Values estimated by a neural network for materials that may not exist (not calculations).

Rb₃AuO(110) on top of rhombohedral Ga₂O₃(0001); ML-r2SCAN+rVV10 (remark: this method failed a lab check); interface separation energy 1.44 J m⁻²
Ag2 Ni1 Si1 Te2 [No. 29], (110) facet; ML-r2SCAN; workfunction 4.74 eV
amorphous In52P35Y13 oxide; ML-r2SCAN+rVV10 (remark: a learned potential made the glass); Young's modulus (Y) 83 GPa
Ge1 Nb4 O8 [No. 194], (0001) facet; ML-r2SCAN; surface energy γ 0.31 J m⁻²
La6 Ni1 Ru2 [No. 12]; ML-r2SCAN; heat of formation -0.23 eV atom⁻¹
N1 Ti2 Zn1 [No. 12]; ML-PBEsol; room-temperature resistivity 40.0 μΩ cm
crystalline PtTi on top of a-HfSiO₄, with 4.5 interfacial O atoms per nm²; ML-r2SCAN (remark: a learned potential made the glass; this method failed a lab check); EWF 4.63 eV
melt-quenched amorphous Y₃₈Sb₃₄As₂₈; ML-r2SCAN+rVV10 (remark: a learned potential made the glass); formation energy -0.83 eV atom⁻¹